Approximate values from a learned model for materials that may not exist.

compound; space group; case; functional; remark; result
Ca6Sc3Cd3InHg6Se21(11-20); P63mc, #186; -; ML-r2SCAN+rVV10; -; E_surf 0.55 J m⁻²
CaIrH3; Cmcm; -; ML-PBEsol with spin–orbit coupling; -; intrinsic resistivity at 300 K 20.5 μΩ·cm
SrY2O(11-20); R-3m, #166; -; ML-r2SCAN+rVV10; -; E_surf 0.75 J m⁻²
TiP4O12; C2/c, #15; -; ML-r2SCAN meta-GGA; -; hole mass 9.7 m0
CdAl4Sb4S; R3m; (11-20) surface; ML-r2SCAN+rVV10; -; ionization energy 5.21 eV
InAs/In0.125Al0.625Ga0.25As0.3125Sb0.6875 heterojunction, pseudomorphic on InAs(001); -; -; ML-HSE06 with spin–orbit coupling; this method failed a lab check; valence-band offset (InAs minus In0.125Al0.625Ga0.25As0.3125Sb0.6875) -0.23 eV
PtAl6Si2; P-62m, #189; -; ML-r2SCAN meta-GGA; -; predicted band gap 0.00 eV
Be3In6As4P2S3(010); Cc, #9; from the bulk band edges; ML-r2SCAN meta-GGA; -; ionization energy 5.17 eV
LaNiPb; P-62m, #189; Pb–Ni antisite pair, charge: 0; ML-r2SCAN meta-GGA; -; formation energy of a pair of neighbouring anti-site defects 1.52 eV
melt-quenched amorphous Hf-La-Mg-O-N (cation ratio Hf:La:Mg = 81:15:4, N/(N+O) = 0.43); -; -; ML-r2SCAN+rVV10; a learned potential made the glass; Young modulus 142 GPa
Zr2Zn(100); I4/mmm, #139; -; ML-r2SCAN meta-GGA; -; work function Φ 3.56 eV
V2C/Si(111) Schottky contact, with Al segregated at the interface; -; -; ML-r2SCAN meta-GGA; -; interfacial energy 1.12 J m⁻²
SrAuAl3; I4mm; -; ML-r2SCAN, quasi-harmonic to first order; -; mean linear thermal expansion coefficient at 300 K from r2SCAN 13.9 ppm/°C
SrCa2Mg24Sc5Au3; R-3m, #166; -; ML-HSE06 hybrid DFT; -; predicted band gap 0.00 eV
CaMg2/InGaAs2(001) Schottky contact; -; -; ML-r2SCAN meta-GGA; -; interfacial energy -1.33 J m⁻²
AuS; R-3m, #166; -; ML-r2SCAN meta-GGA; -; high-frequency dielectric constant ε_∞ (r2SCAN) 10.4
Ni4BP; P4/mmm, #123; -; ML-r2SCAN meta-GGA; -; predicted band gap 0.00 eV
amorphous Si77Al14Ti9 oxide; -; -; ML-r2SCAN+rVV10; a learned potential made the glass; mass per unit volume 2.36 g cm⁻³
Ta4Si; Pbcm, #57; -; ML-r2SCAN meta-GGA; -; intrinsic resistivity at 300 K 134 μΩ·cm
AgNiTiS3; P21/m; -; ML-r2SCAN meta-GGA; -; predicted band gap 0.00 eV
ordered In0.25Al0.75P; P-43m, #215; Mg atom occupying an Al lattice site; ML-r2SCAN with HSE06 band edges; further charges may be stable; (+/0) donor level above the valence band 0.05 eV
cubic Dy2O3(110) deposited on hexagonal LiO(11-20); -; -; ML-r2SCAN+rVV10; this method failed a lab check; ideal work of separation (W_sep) 1.47 J m⁻²
Ca4AgMg2; Pmm2, #25; -; ML-r2SCAN meta-GGA; -; predicted band gap 0.00 eV
ordered Ba0.8Ca0.2O; I4/m, #87; I atom occupying an O lattice site, growth conditions most conducive to defect formation; ML-r2SCAN with HSE06 band edges; further charges may be stable; defect formation energy with E_F halfway between the VBM and CBM 0.64 eV
MoRu6Al5; Cmmm; -; ML-r2SCAN meta-GGA; -; free-carrier plasma frequency 4.07 eV
Sr5Se6(20-1); C2/m, #12; -; ML-r2SCAN meta-GGA; -; E_surf 0.39 J m⁻²
ZnBaS2; R3m; -; ML-DD-r2SCANH with spin-orbit coupling; -; predicted band gap 3.18 eV
cubic AgCl(100) deposited on rhombohedral Cs2O(10-14), fit 2; -; -; ML-r2SCAN+rVV10; this method failed a lab check; ideal work of separation (W_sep) 0.75 J m⁻²
K3TeS2; P-62m; -; ML-r2SCAN+rVV10; -; predicted band gap 0.58 eV
BaBeCl4(111); Pnma, #62; from the bulk band edges; ML-r2SCAN meta-GGA; -; ionization energy 7.99 eV
InIrCu2; P4/mmm, #123; -; ML-r2SCAN meta-GGA; -; incompressibility 173 GPa
melt-quenched amorphous SiYOx (Si:Y = 80:20); -; -; ML-r2SCAN+rVV10; a learned potential made the glass; Young modulus 71 GPa